crystal  method  remark  Young's modulus [GPa]
amorphous Si54La36Co10 oxide  ML-r2SCAN+rVV10  a learned potential made the glass  74